# Neural-network predictions for real and hypothetical materials

| Crystal | Functional | Remark | Static dielectric constant |
|---|---|---|---|
| amorphous La₀.₆₂Zr₀.₂Hf₀.₁₈O₁.₆₉ | ML-r2SCAN meta-GGA | a learned potential made the glass | 24.7 |